Every entry in this file is a machine-learned estimate of what the listed functional would return, not a calculated or measured result. Some random noise has been added.

As for one Na atom in an interstitial position with As occupying one O site as its nearest neighbour in rutile SnO2 (remark: all defects neutral), the defect-defect binding energy with ML-estimated HSE06 comes out at 1.74 eV.
Going by ML-estimated HSE06, the neutral-pair binding energy (positive when the pair is more stable than its separate neutral parts) for a single Cu atom replacing Ge immediately neighbouring the Ni interstitial in Ge (Fd-3m) should be about 1.1 eV.
Checked the ML-estimated HSE06 neutral complex binding energy for one Zn atom in an interstitial position and substitutional Cl on the Si site on neighbouring sites in Si (Fd-3m) and got about 2.8 eV.
Turning to a single Hf atom replacing Si next to substitutional Cl on the Si site in silicon, the ML-estimated HSE06 defect binding energy (pair and separate parts all uncharged, positive means bound) amounts to about 2.23 eV.
We report the ML-estimated HSE06 binding energy (separated minus paired, all defects neutral) for interstitial Co as a nearest neighbour of Ta at an interstitial site in InGaAs2 (P-4m2) as 1.44 eV.
When the W_i defect at the boundary between Si(110) and a film of Ca5Ge3 (remark: an idealized interface) is treated with ML-estimated r2SCAN, the segregation energy (dopant energy at the best interface site minus that inside the semiconductor) is -0.8 eV.
For an overlayer of Pb(111) on V-ended 211 MAX-type V2AlC(0001) with H at 5.4 atoms per nm² at the buried interface (remark: not checked against measurements), ML-estimated r2SCAN gives the relaxed work of separation (cost per unit area of detaching the film, with the impurity on the more favourable face) as 1.6 J/m2.
With exchange and correlation described by ML-estimated HSE06, the defect-pair binding energy (all species neutral, positive for attraction) for substitutional Sr on the Ge site and W occupying one Si site on neighbouring sites in SiGe is about 2.7 eV.
Here the pair dissociation energy (energy needed to split the neutral pair into isolated neutral defects) for a complex of an interstitial N atom and a substitutional Sn atom at nearest-neighbour separation in Ge (Fd-3m) is given by ML-estimated HSE06 as about 0.2 eV.
